Within ML-DFT-r2SCAN, a neutral vacancy on the N sublattice (VN) in SrTiN2 (space group #194) is found to have a net moment change per monovacancy (ΔM_vac) of -0.001 μB.

Within ML-DFT-r2SCAN, a neutral vacancy on the O sublattice (v_O) in VGaO4 (space group #130) is found to have a net moment change per monovacancy (ΔM_vac) of 1.333 μB.

Within ML-DFT-r2SCAN, a neutral vacancy on the P sublattice (v_P) in Hf8V13Ca6P27 (space group #225) is found to have a net moment change per monovacancy (ΔM_vac) of 0.358 μB.

A neutral vacancy on the S sublattice (VS) in YS2 (yttrium disulfide) (space group #164) was studied in ML-HSE06+D3, where its net moment change per monovacancy (ΔM_vac) equals -0.023 μB.

A neutral vacancy on the Sr sublattice (VSr) in SrPtAs2 (space group #63) was studied in ML-DFT-r2SCAN, where its net moment change per monovacancy (ΔM_vac) equals 0.001 μB.

Within ML-DFT-PBEsol, a neutral vacancy on the O sublattice (VO) in Al36AsO36 (space group #8) is found to have a net moment change per monovacancy (ΔM_vac) of -0.002 μB.

Within ML-r2SCAN+rVV10, a neutral vacancy on the Zn sublattice (VZn) in Tb2AgZn (space group #123) (remark: 4f moments left out) is found to have a net moment change per monovacancy (ΔM_vac) of 0.001 μB.

A neutral O vacancy in VBa2IrO6 (space group P-42m) was studied in ML-DFT-r2SCAN, where its net moment change per monovacancy (ΔM_vac) equals 0.010 μB.

Within ML-DFT-r2SCAN, a neutral O vacancy in Ba2InNbO6 (space group I4/m) is found to have a net moment change per monovacancy (ΔM_vac) of 0.001 μB.

Within ML-r2SCAN+rVV10, a neutral Se vacancy in Bi2Se3 (space group R-3c) is found to have a net moment change per monovacancy (ΔM_vac) of 0.002 μB.

Within ML-DFT-r2SCAN, a neutral vacancy on the Co sublattice (VCo) in ZrCo (zirconium cobalt) (space group #221) is found to have a net moment change per monovacancy (ΔM_vac) of -2.342 μB.

A neutral vacancy on the Mn sublattice (VMn) in Mn2Ga5 (space group #15) was studied in ML-DFT-r2SCAN, where its net moment change per monovacancy (ΔM_vac) equals 2.858 μB.

A neutral Ti vacancy in Th5Sc6Ti3Ge3Pb3 (space group P63/mmc) was studied in ML-DFT-r2SCAN, where its net moment change per monovacancy (ΔM_vac) equals 0.980 μB.

A neutral O vacancy in Ag2ZnO2 (space group P-3m1) was studied in ML-DFT-r2SCAN, where its net moment change per monovacancy (ΔM_vac) equals -0.002 μB.

A neutral vacancy on the Si sublattice (VSi) in Zr3SiC2 (space group #194) was studied in ML-DFT-r2SCAN, where its net moment change per monovacancy (ΔM_vac) equals 0.000 μB.

A neutral vacancy on the P sublattice (VP) in TlScZr2P2 (space group #194) was studied in ML-DFT (LDA), where its net moment change per monovacancy (ΔM_vac) equals 0.001 μB.

A neutral vacancy on the O sublattice (VO) in MgIrO4 (space group #109) was studied in ML-DFT-r2SCAN, where its net moment change per monovacancy (ΔM_vac) equals 0.066 μB.

A neutral vacancy on the Se sublattice (VSe) in YGaSe3 (space group #160) was studied in ML-HSE06+D3, where its net moment change per monovacancy (ΔM_vac) equals 0.003 μB.

A neutral vacancy on the S sublattice (VS) in TlBi2Al3S9 (space group #11) was studied in ML-HSE06+D3, where its net moment change per monovacancy (ΔM_vac) equals -0.003 μB.

Within ML-r2SCAN+rVV10, a neutral vacancy on the Te sublattice (VTe) in Be3HgTe4 (space group #215) is found to have a net moment change per monovacancy (ΔM_vac) of 0.001 μB.

A neutral vacancy on the O sublattice (VO) in Ba2CeO4 (space group #55) was studied in ML-DFT-r2SCAN, where its net moment change per monovacancy (ΔM_vac) equals 0.169 μB.

A neutral vacancy on the O sublattice (VO) in Na2GeTeO6 (space group #146) was studied in ML-DFT-HSE06, where its net moment change per monovacancy (ΔM_vac) equals -0.002 μB.

A neutral Cu vacancy in Sc4Cu4Ag5Au5 (space group P1) was studied in ML-DFT-r2SCAN, where its net moment change per monovacancy (ΔM_vac) equals 0.001 μB.

Within ML-r2SCAN+rVV10, a neutral vacancy on the Ag sublattice (VAg) in TiIn2GaAg5Te8 (space group #82) is found to have a net moment change per monovacancy (ΔM_vac) of 0.003 μB.